Machine-learning estimates, not calculations

IGZO (P2/m, No. 10), W-Ge pair (W_In–Ge_In), alloy in an ordered configuration by surrogate HSE (remark: shallow levels aren't counted) -> transition level (4+/3+) above E_v 1.86 eV
wurtzite AlN (P63mc), Ga on Al's site next to Re on Al's site by estimated HSE (remark: shallow levels aren't counted) -> donor level (+/0) above E_v 3.32 eV
BN (F-43m), C on B's site next to interstitial Ni by ML-predicted HSE (remark: shallow levels aren't counted) -> acceptor ionization energy (0/−) 4.45 eV
rutile SnO2 (P42/mnm), Ga on Sn's site next to Si on O's site by estimated HSE (remark: shallow levels aren't counted) -> transition level (3+/+) above E_v 2.06 eV
wurtzite gallium nitride, Co-Re pair (Coᵢ–Re_Ga) by ML-predicted HSE (remark: shallow levels aren't counted) -> acceptor ionization energy (0/−) 3.12 eV
4H-SiC (P63mc), C on Si's site next to interstitial Co by ML-estimated HSE (remark: shallow levels aren't counted) -> double donor level (2+/+) above E_v 1.11 eV
diamond (carbon), H-Zr pair (Hᵢ–Zr_C) by surrogate HSE (remark: shallow levels aren't counted) -> donor level (+/0) above E_v 2.82 eV
A-type lanthana, Sn-Ca pair (Sn_La–Ca_La) by surrogate HSE (remark: shallow levels aren't counted) -> donor level (+/0) above E_v 0.71 eV
zinc telluride (F4̄3m, No. 216), Be-W pair (Beᵢ–W_Zn) by ML-predicted HSE (remark: shallow levels aren't counted) -> double donor level (2+/+) above E_v 1.25 eV
α-quartz GeO2 (P3121), interstitial Cu next to interstitial K by surrogate HSE (remark: shallow levels aren't counted) -> transition level (2+/0) above E_v 3.63 eV
CuAu-type GaInAs₂, vacancy-Hf pair (V_In–Hf_In), alloy in an ordered configuration by ML-estimated HSE (remark: shallow levels aren't counted) -> double acceptor level (−/2−) above E_v 0.56 eV
zincblende gallium arsenide, vacancy-F pair (V_As–F_As) by ML-predicted HSE (remark: shallow levels aren't counted) -> donor level (+/0) above E_v 0.88 eV
monoclinic HfO2 (P21/c), F on O's site next to Na on Hf's site by surrogate HSE (remark: shallow levels aren't counted) -> double donor level (2+/+) above E_v 0.29 eV
β-silicon nitride, Sn-Se pair (Sn_Si–Se_N) by ML-HSE (remark: shallow levels aren't counted) -> transition level (+/−) above E_v 3.19 eV
zircon-type hafnium silicate, Ti-C pair (Ti_Si–C_O) by ML-HSE (remark: shallow levels aren't counted) -> double donor level (2+/+) above E_v 3.03 eV
diamond cubic silicon (Fd3̄m, No. 227), Ni-Cl pair (Niᵢ–Clᵢ) by ML-estimated HSE (remark: shallow levels aren't counted) -> donor level (+/0) above E_v 1.02 eV
alpha-quartz silica (P3₂21, No. 154), Be-vacancy pair (Beᵢ–V_O) by surrogate HSE (remark: shallow levels aren't counted) -> double donor level (2+/+) above E_v 4.06 eV
2H-tungsten disulfide, Sb-N pair (Sb_W–N_S) by ML-HSE (remark: shallow levels aren't counted) -> double acceptor level (−/2−) above E_v 0.81 eV
sapphire (aluminum oxide), Nb-Be pair (Nb_Al–Be_Al) by ML-estimated HSE (remark: shallow levels aren't counted) -> double donor level (2+/+) above E_v 0.29 eV
monoclinic ZrO2 (P21/c), Ga on Zr's site next to Ni on Zr's site by ML-predicted HSE (remark: shallow levels aren't counted) -> triple acceptor level (2−/3−) above E_v 1.89 eV
2H-molybdenum disulphide (P6₃/mmc, No. 194), Ti-Sr pair (Ti_Mo–Sr_Mo) by ML-HSE (remark: shallow levels aren't counted) -> double acceptor level (−/2−) above E_v 0.78 eV
alpha-tin monoxide (P4/nmm, No. 129), Li-Ga pair (Li_Sn–Ga_Sn) by surrogate HSE (remark: shallow levels aren't counted) -> transition level (0/2−) above E_v 0.45 eV
zincblende aluminum arsenide (F4̄3m, No. 216), Ca-Ca pair (Ca_Al–Ca_Al) by ML-predicted HSE (remark: shallow levels aren't counted) -> donor level (+/0) above E_v 0.1 eV
zircon-type ZrSiO₄, vacancy-vacancy pair (V_Zr–V_Zr) by ML-estimated HSE (remark: shallow levels aren't counted) -> transition level (4−/6−) above E_v 2.82 eV